Estimates, from a fitted model

For each compound: ML-estimated thermal conductivity λ [W/(cm K)]; ML-estimated highest phonon frequency [wavenumbers]; ML-estimated characteristic Debye temperature [K]; ML-estimated ΔH_f [eV/atom]; ML-estimated atomic volume Ω [Å³]
CuTiSCl1.98Br0.02, 0.0130, 422, 240, -1.3, 20.1
Se5Pb3Rh3, 0.0139, 221, 190, -0.41, 22.2
H12MoNSb2, 0.0191, 2635, 210, 0.07, 11.81
LiGaSn, 0.056, 264, 300, -0.26, 21.1
Ge2Se3S [Cm], 0.0233, 392, 170, -0.37, 27.7
Hf(LiP)2, 0.0454, 421, 400, -1.1, 16.66